Right, the ML-estimated volume per atom of UV2H12C3Se8N2 (P21/c) is 15.37 Å³.

Summary
Cd₃UO₆
ML-estimated formation enthalpy: -2.15 eV per atom

BiULi₇O₈ exhibits an ML-estimated mean atomic volume of 11.3 Å³ per atom.